Machine-learning estimates, not calculations

hexagonal Sr(10-10) on cubic TmAu(100)
functional: estimated r2SCAN+rVV10
work of separation: 1.97 J m⁻²

P63/mmc Sr(10-10) on P63/mmc Be(10-10)
functional: estimated r2SCAN+rVV10
work of separation: 2.01 J m⁻²

orthorhombic Nb2B3(010) on mullite-type Bi2Al4O9(100)
functional: estimated r2SCAN+rVV10
remark: this method failed a lab check: work of separation
work of separation: 0.58 J m⁻²

orthorhombic Nb5B6(010) on tetragonal TiAl(001)
functional: estimated r2SCAN+rVV10
work of separation: 4.48 J m⁻²

cubic LaZn(110) on tetragonal Y2BiO2(101)
functional: estimated r2SCAN+rVV10
work of separation: 1.79 J m⁻²

α-Ta(110) on rock-salt NiO(100)
functional: estimated r2SCAN+rVV10
remark: this method failed a lab check: work of separation
work of separation: 1.52 J m⁻²

orthorhombic LaRh(001) on cubic BaO(100)
functional: estimated r2SCAN+rVV10
remark: this method failed a lab check: work of separation
work of separation: 0.91 J m⁻²

fcc Cu(111) on foordite SnNb2O6(001)
functional: estimated r2SCAN+rVV10
remark: this method failed a lab check: work of separation
work of separation: 0.89 J m⁻²

Ni(001)/YAlO3(010) interface
functional: estimated r2SCAN+rVV10
remark: this method failed a lab check: a work of adhesion's change between two substrates
work of separation: 2.31 J m⁻²

Pnnm FeSe2(010) on Fm-3m Tl2PtCl6(110)
functional: estimated r2SCAN+rVV10
work of separation: 0.63 J m⁻²

trigonal AgScSe2(10-12) on orthorhombic BaSi2O5(100)
functional: estimated r2SCAN+rVV10
work of separation: 0.56 J m⁻²

cubic ScSb(100) on tetragonal RbN3(001)
functional: estimated r2SCAN+rVV10
remark: this method failed a lab check: work of separation
work of separation: 0.49 J m⁻²

tetragonal V3B2(201) on cubic HoTl(100)
functional: estimated r2SCAN+rVV10
work of separation: 3.37 J m⁻²

Amm2 KNbO3(100) on Pnnm FeP2(101)
functional: estimated r2SCAN+rVV10
work of separation: 0.47 J m⁻²

rutile IrO2(110) on SiC(100) (F-43m)
functional: estimated r2SCAN+rVV10
remark: this method failed a lab check: work of separation
work of separation: 4.25 J m⁻²

Sr(111) on GaN(10−10) (wurtzite structure)
functional: estimated r2SCAN+rVV10
remark: this method failed its lab check
work of separation: 1.72 J m⁻²

cubic RuSi(110) on tetragonal HgCdTe2(112) [zincblende (110)]
functional: estimated r2SCAN+rVV10
work of separation: 1.52 J m⁻²

tetragonal FePt(101) on fcc Rh(100)
functional: estimated r2SCAN+rVV10
work of separation: 4.32 J m⁻²

Fm-3m TiC(100) on P-6m2 MoP(10-11)
functional: estimated r2SCAN+rVV10
work of separation: 3.08 J m⁻²

hexagonal NbSi2(0001) on rhombohedral NaHF2(01-12)
functional: estimated r2SCAN+rVV10
remark: this method failed a lab check: work of separation
work of separation: 0.81 J m⁻²

hexagonal InN(10-10) on tetragonal CaMoO4(001)
functional: estimated r2SCAN+rVV10
work of separation: 0.81 J m⁻²

bcc Li(110) on orthorhombic HfSi(001)
functional: estimated r2SCAN+rVV10
work of separation: 1.97 J m⁻²

P6/mmm NbAu2(11-20) on P4/nmm LaOF(001)
functional: estimated r2SCAN+rVV10
remark: this method failed a lab check: work of separation
work of separation: 1.29 J m⁻²

P6/mmm ZrB2(0001) on Pm-3m Cu3Au(111)
functional: estimated r2SCAN+rVV10
work of separation: 3.94 J m⁻²

trigonal Zr5Te6(10-11) on rhombohedral Al2O3(01-12)
functional: estimated r2SCAN+rVV10
remark: this method failed a lab check: work of separation
work of separation: 0.64 J m⁻²

hexagonal Tc(10-10) on cubic Laves phase YNi2(111)
functional: estimated r2SCAN+rVV10
work of separation: 3.89 J m⁻²

TiSi2(001) (Fddd) on L21 Co2FeAl(100)
functional: estimated r2SCAN+rVV10
work of separation: 4.46 J m⁻²

hexagonal Nb3S4(11-20) on tetragonal Ag2BaGeS4(100)
functional: estimated r2SCAN+rVV10
remark: this method failed a lab check: work of separation
work of separation: 0.59 J m⁻²

L12 NbIr3(110) on CrB-type NiB(111)
functional: estimated r2SCAN+rVV10
work of separation: 4.49 J m⁻²

monoclinic As2Te3(100) on rhombohedral CdCl2(0001)
functional: estimated r2SCAN+rVV10
work of separation: 0.15 J m⁻²

Fm-3m Ir(111) on P63mc BeO(11-20)
functional: estimated r2SCAN+rVV10
remark: this method failed a lab check: work of separation
work of separation: 0.86 J m⁻²

β-WP2(010) on rhombohedral ScAlCO(01-12)
functional: estimated r2SCAN+rVV10
remark: this method failed a lab check: work of separation
work of separation: 1.64 J m⁻²